Machine-learning estimates for real and hypothetical materials:

## SrHfN2 [P4/nmm]
ML-DFT (r2SCAN) results
hole-polaron binding energy E_b: 105 meV

## trigonal SrMg2AsP [P3m1, trigonal]
ML-DFT (r2SCAN) results
hole-polaron binding energy E_b: 35 meV